Output of a DFT surrogate for known or invented materials.

We ran ML-r²SCAN on Ta in Al at 700 K and found that its free energy of grain boundary segregation is -0.31 eV.

When the Mo(Tl) alloy at 850 K is calculated with ML-r²SCAN, the free energy of grain boundary segregation is -1.32 eV.

We ran ML-r²SCAN on the Al(O) alloy at 700 K and found that its free energy of grain boundary segregation is -0.31 eV.

We ran ML-r²SCAN on the Rh(Pb) alloy at 600 K and found that its free energy of grain boundary segregation is -0.88 eV.

We ran ML-r²SCAN on Zr in Ti at 450 K and found that its free energy of grain boundary segregation is -0.17 eV.

We ran ML-r²SCAN on Mg in Mo at 800 K and found that its free energy of grain boundary segregation is -0.49 eV.

When the W(Mg) alloy at 600 K is calculated with ML-r²SCAN, the free energy of grain boundary segregation is -0.77 eV.

We ran ML-r²SCAN on the Mo(Mg) alloy at 550 K and found that its free energy of grain boundary segregation is -0.53 eV.

We ran ML-r²SCAN on the Al(Ta) alloy at 550 K and found that its free energy of grain boundary segregation is -0.32 eV.

We ran ML-r²SCAN on the Ta(Cd) alloy at 500 K and found that its free energy of grain boundary segregation is -0.43 eV.

When the Pd(Li) alloy at 650 K is calculated with ML-r²SCAN, the free energy of grain boundary segregation is -0.01 eV.

When the Cu(P) alloy at 550 K is calculated with ML-r²SCAN, the free energy of grain boundary segregation is -0.87 eV.

When the Pd(S) alloy at 650 K is calculated with ML-r²SCAN, the free energy of grain boundary segregation is -1.07 eV.

When the W(I) alloy at 750 K is calculated with ML-r²SCAN, the free energy of grain boundary segregation is -2.34 eV.

When the Pt(Ca) alloy at 800 K is calculated with ML-r²SCAN, the free energy of grain boundary segregation is -0.76 eV.

We ran ML-r²SCAN on the Cu(Be) alloy at 650 K and found that its free energy of grain boundary segregation is -0.40 eV.